# Estimates from a network trained on simulations (not calculations)

1. (TiO₂)₀.₄₈₃(GeO₂)₀.₃₆₈(Ta₂O₅)₀.₁₄₉ glass: ML-r2SCAN+rVV10 (remark: a learned potential made the glass) Young modulus 83 GPa